Estimated by a model fitted to DFT

cubic MgAu (111)/hexagonal MgB2 (10-10) stack by surrogate r2SCAN+rVV10 -> work of separation W_sep 2.34 J m⁻²